| Compound | Space group | Case | Functional | Remark | Result |
|---|---|---|---|---|---|
| Na1 O4 Ru1(103) | #88 | - | ML-DFT-r2SCAN | - | specific surface energy 0.26 J m⁻² |
| Al2 Ba1 O4 | #227 | Ba(Al) defect, in the growth that favours it most | ML-r2SCAN with HSE06 band edges | further charges may be stable | E_form (EF at midgap) 2.81 eV |
| K4 Mo2 O9 | #15 | - | ML-DFT-HSE06 | - | ion-clamped dielectric constant 2.56 |
| Al1 Hf1 O6 V1 | #13 | - | ML-HSE06, on the structure from r2SCAN+U | - | high-frequency dielectric constant (HSE06) 5.18 |
| Co1 La1 Ru1 Si2 | #119 | - | ML-DFT-r2SCAN | - | intraband plasma frequency 3.97 eV |
| Ca2 La2 Rh3 | #166 | - | ML-DFT-r2SCAN | - | intraband plasma frequency 3.16 eV |
| CaF2 (110) on a MgO (100) substrate | - | - | ML-r2SCAN+rVV10 with HSE06 band edges | - | valence band offset of CaF2 with respect to MgO -3.29 eV |
| Ca3 Co2 Ge4 | #12 | - | ML-DFT-r2SCAN | - | formation energy per atom -0.48 eV per atom |
| PdBi2/ML ZrS3 junction | - | - | ML-r2SCAN+rVV10 with HSE06 band edges | this method failed a lab check | barrier height ΦBn 0.06 eV |
| As1 Ga20 O48 Y11 | #1 | - | ML-r2SCANh | - | predicted bandgap energy 3.99 eV |
| amorphous silicon phosphorus yttrium oxide (P/(Si+P+Y) = 0.07, Y/(Si+P+Y) = 0.05) | - | - | ML-r2SCAN+rVV10 | a learned potential made the glass | elastic modulus (E) 66 GPa |
| Mn1 O3 Zr1 | #2 | - | ML-r2SCAN+U | - | formation energy per atom -3.04 eV per atom |